| formula | functional | remark | electron barrier [eV] |
|---|---|---|---|
| VB2 contact to β-Ga2O3(100) | ML-r2SCAN with HSE06 band edges | this method failed a lab check | 0.17 |
| Sr(10-11) on a Cu2O(110) substrate | ML-r2SCAN+rVV10 with HSE06 band edges | this method failed a lab check | 0.34 |